{"formula": "orthorhombic NpSbBr6", "sg": "Ima2", "xc": "ML-r²SCAN+rVV10", "formation energy from the elements [eV/atom]": -1.3}
{"formula": "orthorhombic PdPt2S3 (palladium platinum sulfide)", "sg": "Pmmm", "xc": "ML-r²SCAN", "formation energy from the elements [eV/atom]": -0.5}
{"formula": "hexagonal Ni-Ga-Al compound NiGa2Al6", "sg": "P-62m", "xc": "ML-r²SCAN", "formation energy from the elements [eV/atom]": -0.1}
{"formula": "cubic Ti-V-Co compound Ti3VCo2", "sg": "Fd-3m", "xc": "ML-r²SCAN", "formation energy from the elements [eV/atom]": -0.2}
{"formula": "rhombohedral V16Ge7CO56", "sg": "R-3", "xc": "ML-r²SCAN", "formation energy from the elements [eV/atom]": -2.2}
{"formula": "monoclinic YAsO4", "sg": "P2_1/c", "xc": "ML-r²SCAN+rVV10", "formation energy from the elements [eV/atom]": -2.6}
{"formula": "rhombohedral La2SF4", "sg": "R-3m", "xc": "ML-r²SCAN", "formation energy from the elements [eV/atom]": -3.9}
{"formula": "ZrO(SO4)", "sg": "C2/c", "xc": "ML-r²SCAN", "formation energy from the elements [eV/atom]": -2.4}